Machine-learning estimates, not calculations

Compound; Case; Functional; Remark; Thermodynamic charge transition level (+1/0) from the valence band [eV]
polar orthorhombic HfO2; Cu at an interstitial site and La on the Hf sublattice on neighbouring sites; ML-estimated HSE06; shallow levels aren't counted; 2.45